Estimates from a network trained on simulations:

Crystal & Symmetry & Functional & Vibrational free energy (600 K) [meV/atom] \\
\hline
Zn2TiOsSi2O10 & P-1 & ML-r²SCAN & -20 \\
Ga2N & P42/mnm & ML-r²SCAN & -92 \\